According to ML-r²SCAN, the (01$\bar{1}$1) surface of barium hafnium oxide Ba$_{2}$Hf$_{3}$O$_{8}$ [P$\bar{3}$, trigonal] has a surface energy of 0.7 J/m².
At the ML-r²SCAN level, the (100) surface of sodium rhodium oxide NaRh$_{2}$O$_{4}$ [Fd$\bar{3}$m, cubic] shows a work function of 4.3 eV.
At the ML-r²SCAN+rVV10 level, the potassium cadmium chloride K$_{2}$Cd$_{3}$Cl$_{8}$ [C2/m, monoclinic] shows a predicted band gap of 4.3 eV.
At the ML-r²SCAN level, the (0001) surface of Y3Mg2ScS8 [R-3m] (from the bulk band edges) shows an ionization energy of 5.6 eV.
According to ML-r²SCAN, Zr₂TlN [P6₃/mmc, no. 194] has a phonon-limited resistivity at 300 K of 26 μΩ cm.
According to ML-r²SCAN+U, Lu2Ga2Ni3O9 [R3] has a predicted band gap of 3.4 eV.
At the ML-r²SCAN+rVV10 level, H$_{41}$C$_{34}$N$_{5}$ [P1, triclinic] shows a predicted band gap of 2.6 eV.
According to ML-r²SCAN+rVV10, Cu(001) on LiF(001) (rock salt structure) (remark: this method failed a lab check) has a work of separation of 0.4 J/m².
At the ML-r²SCAN+rVV10 with HSE06 band edges level, orthorhombic NiSi(001) on orthorhombic InS(100) (remark: this method failed a lab check) shows an electron barrier of 0.1 eV.
According to ML-r²SCAN, Sr$_{2}$SeO$_{4}$F$_{2}$ [C2/c, monoclinic] has a hole mass of 5 m_e.
At the ML-r²SCAN with hybrid band edges level, amorphous Tb0.8Mg0.2O1.4 on monolayer WS2 (remark: a learned potential made the glass; this method failed a lab check; 4f levels left out) shows an electron barrier of 3.0 eV.
According to ML-r²SCAN+rVV10, amorphous Al50Si36Mo14 oxide (remark: a learned potential made the glass) has a formation energy of -3.0 eV/atom.
According to ML-r²SCAN+rVV10, ordered Mg$_{0.5}$Zn$_{0.5}$BeS$_{2}$ [I$\bar{4}$, tetragonal] has a bulk modulus of 83 GPa.
At the ML-r²SCAN+rVV10 with HSE06 band edges level, holmium incorporated on the silver sublattice in cubic ScAgTe₂ [Fd-3m] (remark: further charges may be stable; 4f levels left out) shows a transition level above valence band (+1/0) of 0.8 eV.
At the ML-HSE06+D3 level, AlCuP$_{2}$Se$_{6}$ [R3, rhombohedral] shows a formation energy of -0.4 eV per atom.
According to ML-r²SCAN+rVV10, MnSrAs$_{2}$S$_{6}$ [C2/c, monoclinic] has a hole mass of 3 m_e.
At the ML-r²SCAN level, the lithium magnesium osmium oxide Li$_{3}$Mg$_{2}$OsO$_{6}$ [C2/m, monoclinic] shows a predicted band gap of 1.5 eV.
At the ML-HSE06 level, the (1-12) surface of Pb4Se3S [P-1] (from the bulk band edges) shows an ionization energy of 4.8 eV.
At the ML-r²SCAN level, the zirconium gallium molybdenum nitride Zr$_{4}$Ga$_{3}$Mo$_{6}$N$_{13}$ [Pmn2$_{1}$, orthorhombic] shows a plasma frequency of 2.0 eV.
According to ML-r²SCAN, the (10-2) surface of Ti4GeAs7 [Pm] has a work function of 4.7 eV.
At the ML-HSE06 + SOC level, the junction between In$_{0.1875}$Ga$_{0.8125}$As$_{0.25}$Sb$_{0.75}$ and Al$_{0.8125}$Ga$_{0.1875}$As$_{0.125}$Sb$_{0.875}$ grown on InP(001) (remark: this method failed a lab check) shows a hole barrier from the first layer into the second of 0.3 eV.
At the ML-r²SCAN+U level, the titanium manganese fluoride TiMnF$_{6}$ [Fm$\bar{3}$m, cubic] shows a hole mass of 8 m_e.
According to ML-LDA, Ru3Hf7 [Im-3m] has a bulk modulus of 161 GPa.
According to ML-r²SCAN, V$_{2}$ScYP$_{2}$S$_{8}$ [Cm, monoclinic] (remark: without LO-TO splitting) has a highest zone-center phonon of 551 cm⁻¹.